{"compound": "ML MoS2 on a Co(10-10) electrode", "method": "ML-r2SCAN+rVV10 with HSE06 band edges", "remark": "this method failed a lab check", "electron Schottky barrier [eV]": 0.68}
{"compound": "ML phosphorene on a Nb2CS2 electrode", "method": "ML-r2SCAN+rVV10 with HSE06 band edges", "remark": "this method failed a lab check", "electron Schottky barrier [eV]": 1.31}
{"compound": "monolayer SnS on NiTe2", "method": "ML-r2SCAN+rVV10 with HSE06 band edges", "remark": "this method failed a lab check", "electron Schottky barrier [eV]": 1.24}
{"compound": "ML MoSi2N4 on a 1T-TaS2 electrode", "method": "ML-r2SCAN+rVV10 with HSE06 band edges", "remark": "this method failed a lab check", "electron Schottky barrier [eV]": 1.60}
{"compound": "monolayer h-BN on IrTe2", "method": "ML-r2SCAN+rVV10 with HSE06 band edges", "remark": "this method failed a lab check", "electron Schottky barrier [eV]": 3.79}
{"compound": "ML h-BN on a NiSi2(111) electrode", "method": "ML-r2SCAN+rVV10 with HSE06 band edges", "remark": "this method failed a lab check", "electron Schottky barrier [eV]": 3.20}
{"compound": "ML ZrNCl on a TiN(110) electrode", "method": "ML-r2SCAN+rVV10 with HSE06 band edges", "remark": "this method failed a lab check", "electron Schottky barrier [eV]": -0.17}
{"compound": "monolayer MoSe2 on In(001)", "method": "ML-r2SCAN+rVV10 with HSE06 band edges", "remark": "this method failed a lab check", "electron Schottky barrier [eV]": 0.53}
{"compound": "ML HfS2 on a ZrN(100) electrode", "method": "ML-r2SCAN+rVV10 with HSE06 band edges", "remark": "this method failed a lab check", "electron Schottky barrier [eV]": 0.22}
{"compound": "monolayer TiS3 on VN(100)", "method": "ML-r2SCAN+rVV10 with HSE06 band edges", "remark": "this method failed a lab check", "electron Schottky barrier [eV]": 0.11}
{"compound": "ML MoS2 on a TiC(100) electrode", "method": "ML-r2SCAN+rVV10 with HSE06 band edges", "remark": "this method failed a lab check", "electron Schottky barrier [eV]": 0.49}
{"compound": "monolayer h-BN on TiN(100)", "method": "ML-r2SCAN+rVV10 with HSE06 band edges", "remark": "this method failed a lab check", "electron Schottky barrier [eV]": 1.30}
{"compound": "ML MoTe2 on an Au(111) electrode", "method": "ML-r2SCAN+rVV10 with HSE06 band edges", "remark": "this method failed a lab check", "electron Schottky barrier [eV]": 0.62}
{"compound": "monolayer arsenene on Pd(110)", "method": "ML-r2SCAN+rVV10 with HSE06 band edges", "remark": "this method failed a lab check", "electron Schottky barrier [eV]": 0.98}
{"compound": "ML PbI2 on a W(100) electrode", "method": "ML-r2SCAN+rVV10 with HSE06 band edges", "remark": "this method failed a lab check", "electron Schottky barrier [eV]": 1.17}
{"compound": "ML WSi2N4 on an In(001) electrode", "method": "ML-r2SCAN+rVV10 with HSE06 band edges", "remark": "this method failed a lab check", "electron Schottky barrier [eV]": 0.88}